Predictions of a model fitted to DFT.

Calculations on the monoclinic KC3ON4H (101) surface (P21/c) with ML-r²SCAN+rVV10 yield an ionization potential (IP) of 6.22 eV.